Machine-learning estimates, not calculations

Compound & Space group & System & Method & Result \\
\hline
GaN & - & interstitial O atoms with charge -2, wurtzite & estimated r2SCAN & long-range migration barrier 1.62 eV \\
monoclinic ZrO2 & P21/c & complex of a silicon atom occupying a zirconium site and tungsten at a zirconium site & surrogate HSE06 & defect-pair binding energy for Si_Zr(0) + W_Zr(0) → Si_Zr–W_Zr(0) 0.13 eV \\